ML-r2SCAN+rVV10 predicts that amorphous Ti20.8B15.1O64.2 (remark: a learned potential made the glass) has a formation energy of -2.97 eV/atom.

ML-r2SCAN+rVV10 gives amorphous Si60Y22Te18 oxynitride with 45% N (remark: a learned potential made the glass) a formation energy of -2.07 eV/atom.

ML-r2SCAN+rVV10 gives amorphous Hf55H45 at 3.061 g/cm³ (remark: a learned potential made the glass) a formation energy of -0.12 eV/atom.

ML-r2SCAN+rVV10 predicts that amorphous Zn29.9Hf13.4O56.7 (remark: a learned potential made the glass) has a formation energy of -2.38 eV/atom.

ML-r2SCAN+rVV10 gives amorphous tin-antimony-selenium (14 at.% Sn, 20 at.% Sb and 66 at.% Se) (remark: a learned potential made the glass) a formation energy of -0.20 eV/atom.

ML-r2SCAN+rVV10 predicts that amorphous Si26.9B12.1O39N22 (remark: a learned potential made the glass) has a formation energy of -2.09 eV/atom.

ML-r2SCAN+rVV10 predicts that amorphous tungsten-silicon-selenium (7 at.% W, 33 at.% Si and 60 at.% Se) (remark: a learned potential made the glass) has a formation energy of -0.38 eV/atom.

ML-r2SCAN+rVV10 predicts that amorphous tantalum-arsenic-tellurium-selenium (14 at.% Ta, 31 at.% As, 27 at.% Te and 28 at.% Se) (remark: a learned potential made the glass) has a formation energy of -0.19 eV/atom.

ML-r2SCAN+rVV10 gives amorphous Nb61Ti22Al11La6 oxide (remark: a learned potential made the glass) a formation energy of -3.03 eV/atom.

ML-r2SCAN+rVV10 predicts that amorphous Si31.1Hf6.8O34.1N27.9 (remark: a learned potential made the glass) has a formation energy of -2.14 eV/atom.

ML-r2SCAN+rVV10 predicts that amorphous Zn52Zr28Ga13Al7 oxide (remark: a learned potential made the glass) has a formation energy of -2.46 eV/atom.

ML-r2SCAN+rVV10 predicts that amorphous Si16.1B14.2Mg8.1O61.6 (remark: a learned potential made the glass) has a formation energy of -2.81 eV/atom.